Estimated by a model fitted to DFT

Crystal	Space group	Case	Method	Remark	Result
rutile tin dioxide	-	(Sb(Sn)–Te(O)) defect complex	ML-predicted HSE06	shallow levels aren't counted	(5+/3+) defect level above the top of the valence band 0.37 eV
2H-WS2	P63/mmc	N on S's site next to Si on W's site	ML-estimated HSE06	shallow levels aren't counted	(-/2-) defect level above the top of the valence band 0.9 eV
wurtzite AlN	P63mc	Fe on Al's site next to Ge on Al's site	ML-HSE06	shallow levels aren't counted	(+/0) defect level above the top of the valence band 2.77 eV
tetragonal STO	I4/mcm	(Na(Sr)–P(Sr)) defect complex	estimated HSE06	shallow levels aren't counted	(2+/0) defect level above the top of the valence band 1.95 eV
bixbyite indium(III) oxide	-	(Zr(In)–Cr(i)) defect complex	ML-estimated HSE06	shallow levels aren't counted	(2+/+) defect level above the top of the valence band 2.08 eV
4H-silicon carbide	-	(B(Si)–Ga(C)) defect complex	ML-estimated HSE06	shallow levels aren't counted	(+/0) defect level above the top of the valence band 0.71 eV
HfZrO4 (HZO)	Pc	(Zr(O)–V(O)) defect complex, an ordered alloy	ML-predicted HSE06	shallow levels aren't counted	(8+/6+) defect level above the top of the valence band 2.05 eV
ZnO (zinc oxide)	-	(I(O)–Se(O)) defect complex	ML-predicted HSE06	shallow levels aren't counted	(2+/+) defect level above the top of the valence band 0.27 eV